{"formula": "C14Li10O2", "sg": "P1", "xc": "ML-r2SCAN+rVV10 shifted to the HSE06 gap", "Abbe value": 8.6}
{"formula": "O5Pa2", "sg": "C2/c", "xc": "ML-r2SCAN+U shifted to the HSE06 gap", "Abbe value": 32.6}
{"formula": "YTaO4", "sg": "I41/a", "xc": "ML-r2SCAN shifted to the HSE06 gap", "Abbe value": 45.1}
{"formula": "BaBi2CaO8Sb2", "sg": "P4_2/mbc", "xc": "ML-r2SCAN shifted to the HSE06 gap", "Abbe value": 11.9}